Predictions of a model fitted to DFT for real and hypothetical materials

ML-DFT-HSE06 run on Cu2In2Te3S in C2, Mn on Cu's site (remark: further charges may be stable) finished: transition level above valence band (+1/0) = 0.95 eV